Calculated results with some random noise added

Compound, Symmetry, Case, Method, Remark, Result
monoclinic HfO2, -, Sr_Hf-Cu_i complex, approximate HSE06, the host may rearrange around Sr_Hf(0), energy released by the reaction Sr_Hf(0) + Cu_i(+2) → Sr_Hf–Cu_i(+2) 0.4 eV
bulk 2H-WS2, -, Mo_W-N_S complex, approximate HSE06, -, binding energy with the Fermi level at the valence band's top -0.23 eV
wurtzite GaN, -, 1NN complex of the N monovacancy with P occupying one N site, approximate HSE06, -, fixed-charge binding energy (q = 0) 0.48 eV
zinc-blende ZnSe, -, substitutional In on the Zn sublattice beside Al on the Zn site, approximate HSE06, -, binding energy of the neutral pair 0.82 eV
baddeleyite (ZrO2), -, Ga_Zr-V_O pair, approximate HSE06, -, energy released by the reaction Ga_Zr(-1) + v_O(-1) + e⁻ → Ga_Zr–v_O(-3) 1.34 eV
ZnTe, F-43m, P_Te-V_Te complex, approximate HSE06, the host may rearrange around P_Te–v_Te(-1); P_Te–v_Te can rearrange into a lower defect; v_Te can rearrange into a lower defect, pair binding energy (P_Te(-1) + v_Te(0) → P_Te–v_Te(-1)) 0.3 eV
zinc-blende GaAs, -, V_As-H_i complex, approximate HSE06, v_As–H_i can rearrange into a lower defect; v_As can rearrange into a lower defect, binding energy (positive if they attract) (v_As(+1) + H_i(+1) → v_As–H_i(+2)) 1.55 eV
rutile TiO2, P42/mnm, substitutional Al on the Ti site as a nearest neighbour of a single Nb atom replacing Ti, approximate HSE06, sensitive to the host's soft mode, binding energy (positive if they attract) (Al_Ti(+1) + Nb_Ti(+1) → Al_Ti–Nb_Ti(+2)) -0.4 eV